At the ML-r²SCAN with HSE06 band edges level, Cr on Mn's site in Mn3HgGe3O13 (C2/c) (in the growth that favours it most) (remark: further charges may be stable) shows a defect formation energy E^f for a mid-gap Fermi level of 0.78 eV.
According to an ML model of the study of a defect (r²SCAN, against HSE06's band edges), substitutional scandium on the lead site (Sc_Pb) in PbSiO3 (lead metasilicate) (No. 15) (remark: further charges may be stable) has a mid-gap defect formation energy in the most favourable chemical-potential limit of 1.12 eV.
According to ML-r²SCAN with HSE06 band edges, hydrogen at an interstitial site (H_i) in BeZn3Se4 (No. 121) (under the most favorable growth conditions for the defect) (remark: further charges may be stable) has a defect formation energy E^f for a mid-gap Fermi level of 2.28 eV.
At the ML-r²SCAN with HSE06 band edges level, F on O's site in AgTeO3F (P21) (in the growth that favours it most) (remark: further charges may be stable) shows a defect formation energy E^f for a mid-gap Fermi level of 0.42 eV.
According to ML-r²SCAN with HSE06 band edges, argon at an interstitial site (Ar_i) in Cu3PSe3S (No. 8) (under the most favorable growth conditions for the defect) (remark: further charges may be stable) has a defect formation energy E^f for a mid-gap Fermi level of 3.33 eV.
According to an ML model of the study of a defect (r²SCAN+rVV10, against HSE06's band edges), hydrogen at an interstitial site (H_i) in B3 beryllium telluride (remark: further charges may be stable) has a mid-gap defect formation energy in the most favourable chemical-potential limit of 1.96 eV.
According to ML-r²SCAN with HSE06 band edges, substitutional nitrogen on the oxygen site (N_O) in AlBi3O6 (No. 1) (under the most favorable growth conditions for the defect) (remark: further charges may be stable) has a defect formation energy E^f for a mid-gap Fermi level of 2.94 eV.
At the ML model of the study of a defect (r²SCAN, against HSE06's band edges) level, interstitial H in ZnO (Fm-3m) (remark: further charges may be stable) shows a mid-gap defect formation energy in the most favourable chemical-potential limit of 0.83 eV.